Machine-learning estimates, not calculations

With ML-predicted HSE06, we obtain for a complex of silicon in place of one carbon atom and interstitial manganese in 4H-SiC in P63mc (remark: shallow levels aren't counted) a +1/0 level relative to the VBM of 2.47 eV.

With ML-predicted HSE06, we obtain for Li occupying one Hf site and the H interstitial side by side in polar orthorhombic HfO2 (remark: shallow levels aren't counted) a ε(0/-2) above the valence band maximum of 1.46 eV.

Calculations on the B_Al-Ge_Al pair in α-Al2O3 with ML-estimated HSE06 (remark: shallow levels aren't counted) yield a ε(-1/-3) − E_V of 7.4 eV.